{"formula": "Nb(110) on a C54-type TiSi2(010) substrate", "xc": "ML-r2SCAN+rVV10", "remark": "this method failed a lab check", "work of separation [J/m²]": 4.09}
{"formula": "monolayer PdS2 on Pt3Sn(111)", "xc": "ML-r2SCAN+rVV10", "unrelaxed work of separation [J/m²]": 1.09}
{"formula": "Ac3SiNi6B", "sg": "Im-3m", "xc": "ML-DFT-r2SCAN", "plasma frequency [eV]": 2.76}
{"formula": "Ge3N4", "sg": "P63/m", "case": "Ge on N's site, in the growth that favours it most", "xc": "ML-r2SCAN with HSE06 band edges", "remark": "further charges may be stable", "formation energy with Fermi level in mid gap [eV]": 3.73}
{"formula": "NiPdTeO6", "sg": "P312", "xc": "ML-DFT-r2SCAN", "shear modulus [GPa]": 76}
{"formula": "MnRaP2O7", "sg": "P-1", "xc": "ML-r2SCAN+U", "energy of formation [eV per atom]": -2.79}
{"formula": "1L Bi2Se3/Mo(111)", "xc": "ML-r2SCAN+rVV10", "unrelaxed work of separation [J/m²]": 4.45}
{"formula": "FePt5 (010)", "sg": "Cmmm", "xc": "an ML model of the study of adsorption in HSE06 (starting from r2SCAN's structures)", "adsorption energy of N by HSE06 [eV]": 0.71}
{"formula": "Ba2Ge8Ir2O21", "sg": "Iba2", "xc": "ML-DFT-r2SCAN", "electronic permittivity": 3.91}
{"formula": "GeNiAl", "sg": "Cmcm", "xc": "ML-DFT-r2SCAN", "shear modulus [GPa]": 62}
{"formula": "CaAcYB4Ir6", "sg": "P-3m1", "xc": "ML-DFT-r2SCAN", "predicted band gap [eV]": 0.00}
{"formula": "La2RaF8", "sg": "C2/m", "case": "missing F atom", "xc": "ML-DFT-HSE06", "remark": "further charges may be stable", "transition level above valence band (0/-1) [eV]": 8.18}
{"formula": "PbTiO3/KNbO3 on K0.5Ag0.5TaO3(001)", "xc": "an ML model of a dielectric-dependent hybrid+SOC", "remark": "this method failed a lab check", "electron barrier from the first layer into the second [eV]": -0.49}
{"formula": "NpBa2Cs2O6 (11-1)", "sg": "C2/m", "case": "from the bulk band edges", "xc": "ML-DFT-HSE06", "ionization potential [eV]": 3.98}
{"formula": "Zn7Mg3Li10N10", "sg": "C222", "xc": "ML-DFT-r2SCAN", "shear modulus [GPa]": 93}
{"formula": "CuGdO2 (01-15)", "sg": "R-3m", "case": "from the bulk band edges", "xc": "ML-DFT-HSE06", "ionization potential [eV]": 5.42}
{"formula": "monolayer GaTe on Ir(110)", "xc": "ML-r2SCAN+rVV10", "unrelaxed work of separation [J/m²]": 1.65}
{"formula": "BaFe2V4O14", "sg": "P-1", "xc": "ML-r2SCAN+U", "hole mass [m_e]": 9.3}
{"formula": "MgTiO3", "sg": "R-3", "xc": "ML-DFT-r2SCAN", "electronic permittivity by r2SCAN": 4.40}
{"formula": "BaSr3O4 (001)", "sg": "Pnma", "xc": "ML-r2SCAN+rVV10", "ionization potential [eV]": 3.54}
{"formula": "NpAgRb2S4", "sg": "P2/m", "xc": "ML-r2SCAN+rVV10", "hole mass [m_e]": 1.50}
{"formula": "GaP0.5625As0.4375/InP0.3125As0.6875 heterojunction, pseudomorphic on InP(001)", "xc": "ML-HSE06+SOC", "remark": "this method failed a lab check", "electron barrier from the first layer into the second [eV]": -0.45}
{"formula": "ZnTe(001) with a SrVO3 overlayer", "xc": "ML-r2SCAN with HSE06 band edges", "remark": "this method failed a lab check", "electron barrier [eV]": 1.39}
{"formula": "Ca5Ge2P6 (111)", "sg": "Pbam", "case": "from the bulk band edges", "xc": "ML-DFT-r2SCAN", "ionization potential [eV]": 3.26}
{"formula": "BaSr(SO3)2", "sg": "C2/c", "case": "S and Ba on each other's sites, charge: 0", "xc": "ML-DFT-r2SCAN", "energy to exchange two nearby atoms [eV]": 5.21}
{"formula": "CrCoCuF6", "sg": "P-31c", "xc": "ML-r2SCAN+U", "energy of formation [eV per atom]": -2.32}
{"formula": "YMoP3O12", "sg": "R-3", "xc": "ML-DFT-r2SCAN", "predicted band gap [eV]": 1.96}
{"formula": "amorphous Al24.3Si15.6O45.1N15", "xc": "ML-DFT-r2SCAN", "remark": "a learned potential made the glass", "formation energy [eV/atom]": -2.51}
{"formula": "amorphous Si0.8Ta0.2O2.1 on GaN", "xc": "ML-r2SCAN with hybrid band edges", "remark": "a learned potential made the glass; this method failed a lab check", "electron barrier [eV]": 2.84}
{"formula": "Si(100) with a PtTe overlayer", "xc": "ML-DFT-r2SCAN", "interface energy [J/m²]": 0.19}
{"formula": "Bi2PbCaO6", "sg": "R3", "case": "missing Ca atom, in the growth regime where the defect forms most readily", "xc": "ML-r2SCAN with HSE06 band edges", "remark": "further charges may be stable", "formation energy with Fermi level in mid gap [eV]": 0.69}
{"formula": "CsPbPSe4", "sg": "P21/c", "case": "at 300 K", "xc": "ML-DFT-r2SCAN", "isotopically pure lattice thermal conductivity [W/(m K)]": 0.271}